ML-DFT-r2SCAN gives barium thorium oxide (Ba₄ThO₆) (space group R3̄c, No. 167) an estimated band gap of 3.60 eV.
ML-r2SCAN with HSE06's shift predicts that amorphous Al80Ca12Si8 oxide (remark: a learned potential made the glass; this method failed a lab check) has an estimated Tauc gap of 5.70 eV.